Surrogate-model predictions

c-In2O3, S occupying one O site paired with the Sr-on-In substitution at nearest-neighbour distance
functional: ML-HSE06
binding energy (positive if they attract) (S_O(+2) + Sr_In(-1) → S_O–Sr_In(+1)): 1.1 eV

CuAu-I ordered InGaAs2 (P-4m2), Se on As's site next to interstitial Be, an ordered alloy
functional: ML-HSE06
energy gain upon Se_As(+1) + Be_i(+2) + 2 e⁻ → Se_As–Be_i(+1): -0.22 eV

sinoite (Si2N2O), nearest-neighbor pair of an In_Si substitution and C substituting for O
functional: surrogate HSE06
remark: shallow levels aren't counted
energy of the +2/+1 transition above the valence band top: 0.85 eV

HfZrO4 (Pc), C_O-Cu_Hf complex, an ordered alloy
functional: ML-HSE06
remark: shallow levels aren't counted
transition level above valence band (-1/-3): 3.91 eV

zinc-blende SiGe (F-43m), B on Ge's site next to Ga on Ge's site, an ordered alloy
functional: ML-HSE06
binding energy (positive if they attract) (Fermi level at mid-gap): -0.29 eV

ZnTe, +3 state of Ru on interstitial sites, zinc-blende
functional: estimated r2SCAN
hopping barrier for long-range diffusion: 0.91 eV

4H-SiC (P63mc), extra Mn atom between lattice sites paired with the S-on-Si substitution at nearest-neighbour distance
functional: surrogate HSE06
reaction energy gain for S_Si(+1) + Mn_i(0) → S_Si–Mn_i(+1): 1.45 eV

wurtzite ZnO, substitutional As on the O site with the Hf_Zn substitutional defect as its nearest neighbour
functional: surrogate HSE06
binding energy at E_F = the valence band's top: -1.06 eV

c-BN, interstitial Li next to interstitial Na
functional: ML-estimated HSE06
neutral complex dissociation energy: 2.3 eV

Cu2O (Pn-3m), tantalum migration by the interstitial mechanism, cuprite, charge +3
functional: estimated r2SCAN
diffusion barrier: 0.95 eV

ZrO2 (P21/c), -2 state of Ge_int, monoclinic
functional: estimated HSE06
energy barrier for diffusion (excluding formation): 1.85 eV

diamond cubic elemental silicon (Fd3̄m), pair made of an interstitial vanadium atom and a platinum substitutional
functional: surrogate HSE06
remark: shallow levels aren't counted
(0/−1) charge transition level above the VBM: 0.9 eV